Surrogate-model predictions

Task: estimate the ML-HSE06 result for interstitial O next to interstitial vanadium (V, which isn't a vacancy) in diamond cubic Si (space group Fd-3m).
Answer: pair binding energy (positive if bound) for neutral defects 0.66 eV

Q: What does estimated HSE06 give for the N_O substitutional defect in the first coordination shell of the Se_O substitutional defect in monoclinic HfO2 (space group P21/c)?
A: The binding energy (Fermi level at the host's own trapped hole's level) is -3.34 eV.

Task: estimate the ML-estimated HSE06 result for In at a site normally held by Zr adjacent to one Cd atom in place of a host Zr atom in monoclinic ZrO2 (space group P21/c).
Answer: binding energy for Cd_Zr(-2) + In_Zr(-1) → Cd_Zr–In_Zr(-3) -0.26 eV

Task: estimate the ML-HSE06 result for the nearest-neighbour configuration of one Zr atom in place of a host B atom and an extra Li atom between lattice sites in h-BN (space group P63/mmc).
Answer: binding energy (positive if they attract) (Zr_B(-1) + Li_i(0) → Zr_B–Li_i(-1)) 2.18 eV

Q: What does ML-estimated HSE06 give for the O_N substitutional defect and the Ag_Ga substitutional defect side by side in hexagonal GaN?
A: The binding energy, neutral complex from neutral partners is 3.46 eV.

Q: What does ML-HSE06 give for Li substituting for Al paired with Sr at an Al site in α-Al2O3?
A: The binding energy for Li_Al(+1) + Sr_Al(0) → Li_Al–Sr_Al(+1) is 1.85 eV.

Q: What does ML-estimated HSE06 give for the H interstitial immediately neighbouring the Ga_Hf substitutional defect in HfZrO4 (space group Pc) (an ordered alloy)?
A: The binding energy, neutral complex from neutral partners is 5.02 eV.

Task: estimate the estimated HSE06 result for the Bi_Ge substitutional defect as a nearest neighbour of Zn substituting for Ge in diamond-cubic Ge (space group Fd-3m).
Answer: pair binding energy at total charge -1 0.8 eV